Formula, Space group, Theory, Remark, Result
La2V5Ga3AgMo3, R3, ML-DFT (r2SCAN), -, Drude plasma frequency 1.8 eV
β-Al0.75In0.5Ga0.75O3/β-Al1.5Ga0.5O3 on β-Al0.5Ga1.5O3(010), -, an ML model of a dielectric-dependent hybrid+SOC, this method failed a lab check, conduction band offset (β-Al1.5Ga0.5O3 relative to β-Al0.75In0.5Ga0.75O3) 1.6 eV
RbB3H8, "Pmn2_1, orthorhombic", ML-r²SCAN+rVV10, without LO-TO splitting, highest optical phonon frequency at Γ 2643 1/cm
SrLa3Bi4, "P2/c, monoclinic", ML-r²SCAN+rVV10, -, shear modulus G 19 GPa